Source of all values: a machine-learned model estimating the named method's output, not calculations or measurements. Some random noise has been added.

Next is the CuAu(101)/monoclinic tungsten trioxide-type WO3(001) boundary decorated with 0.38 ML of P (remark: not checked against measurements), where ML-predicted r2SCAN puts the interfacial work of separation (both surfaces relaxed, impurity retained by the one that binds it more strongly) at 0.24 J/m2.
The work of separation for the Cr(110)/NiGe(210) (MnP structure) interface after the addition of Si at an areal density of 8.0 nm^-2 (remark: not checked against measurements), according to ML-predicted r2SCAN, is 2.5 J/m².
For the interfacial work of separation (both surfaces relaxed, impurity retained by the one that binds it more strongly) of the CoAl(110)/baddeleyite-type ZrO2(-111) stack with a sheet density of 6.0e14 B atoms per cm² between the layers (remark: not checked against measurements), ML-predicted r2SCAN yields 1.5 J/m2.
If ML-predicted r2SCAN is used for the Ni(001)/rutile-type RuO2(110) junction incorporating 7.7 atoms/nm² of Cl (remark: not checked against measurements), the resulting relaxed adhesion energy (work per area to split the interface, minimized over which surface keeps the impurity) is 0.2 J/m2.
